Calculated results with some random noise added

compound  space group  system  theory  pair binding energy for P_{Si}⁺¹ + V_{C}⁰ ⇌ (P_{Si}–V_{C})⁺¹ (energy cost of separating the pair) [eV]
3C-SiC  F4̄3m  vacancy–P complex (V_{C}–P_{Si})  approximate DFT-HSE06  1.05